ML estimates for possibly hypothetical materials (not first-principles results)

At the ML-r²SCAN+rVV10 level, the (10-11) facet of Ca2P2Se6 in R-3, #148 (from the bulk band edges) shows a VBM depth below vacuum of 5.95 eV. According to an ML model of the study of adsorption in HSE06+D4 (starting from r²SCAN's structures), the (100) facet of ErV2Al20 in Fd-3m, #227 has an adsorption energy of fluorine from HSE06 with the D4 dispersion correction of -2.04 eV.